These calculated values have been blurred a little, so none is exact

Task: estimate the approximate HSE06 result for a hafnium atom occupying a zirconium site paired with a Ti_Zr substitution in monoclinic ZrO2 (P21/c).
Answer: ε(0/-1) measured down from the conduction band edge 1.34 eV

Q: What does approximate HSE06 give for a nearest-neighbor pair of antimony replacing a silicon atom and platinum at a silicon site in diamond cubic Si (Fd-3m)?
A: The 0/-1 level below the conduction band minimum is 0.26 eV.

Task: estimate the approximate HSE06 result for La on Hf's site next to Si on Hf's site in hafnon, HfSiO4.
Answer: E_C − ε(-2/-3) 1.76 eV

Task: estimate the approximate HSE06 result for one Zn atom in place of a host Ga atom and Ca substituting for Ga on neighbouring sites in β-Ga2O3.
Answer: transition level below conduction band (0/-1) 3.7 eV